| Compound | Symmetry | Method | Remark | Result |
|---|---|---|---|---|
| Cs3Y(PO4)2 | P21/m, monoclinic | ML-r²SCAN and HSE06 | - | ion-clamped dielectric constant 2.71 |
| β-Al0.5In0.5GaO3/β-Al1.25Ga0.75O3 heterostructure, (001) orientation, at the in-plane lattice constant of β-Al0.25Ga1.75O3 | - | an ML model of a dielectric-dependent hybrid + spin-orbit coupling | this method failed a lab check | conduction-band edge of β-Al1.25Ga0.75O3 above that of β-Al0.5In0.5GaO3 1.17 eV |
| PaPtTe3 | Pbcm, orthorhombic | ML-r²SCAN | - | estimated band gap 0.00 eV |
| Ca2TeSe2 | I4/mmm, tetragonal | ML-HSE06 | - | estimated band gap 0.64 eV |